Rough figures, taken from calculations and perturbed at random.

In the case of F as an interstitial at the interface of Si on Si0.75Ge0.25(001) (1.66×10¹⁴ per cm²) (remark: the alloy is an ordered stand-in), the interface segregation energy with respect to a bulk-like site in Si0.75Ge0.25 from approximate r²SCAN is about -0.07 eV.
The approximate HSE06 value of the interface segregation energy with respect to a bulk-like site in GaAs for interfacial Zn occupying Al or Ga lattice sites in the Al0.5Ga0.5As/GaAs(001) heterostructure (1.56×10¹⁴ per cm²) is about 0.00 eV.
Here the hole barrier from Al0.25Ga0.75As into Al0.75Ga0.25As for an Al0.25Ga0.75As/Al0.75Ga0.25As heterostructure, pseudomorphic on Al0.75Ga0.25As(001) is given by approximate HSE06 with spin–orbit coupling as 0.27 eV.
Checked the approximate r²SCAN migration barrier in the (0 0 1) plane for vacancy-assisted diffusion of substitutional Ga on Ti sites in rutile TiO2 (charge state -5) (remark: The guest and the vacancy have formal charges of one sign, so they may repel, and be kept together only by the definition) and got 1.26 eV.
Within approximate r2SCAN+rVV10 with HSE06 band edges, the hole barrier from Ba2MgWO6 into ZrO2 for Fm-3m Ba2MgWO6(100) on P42/nmc ZrO2(001) comes to about 0.47 eV.
The approximate r2SCAN+rVV10 with HSE06 band edges number for the ΦBp of the cubic LaH2 (110)/tetragonal BaSrTi2O6 (100) [perovskite (110)] contact (remark: this method failed a lab check: a barrier's change between two metals on one substrate) is about 3.30 eV.
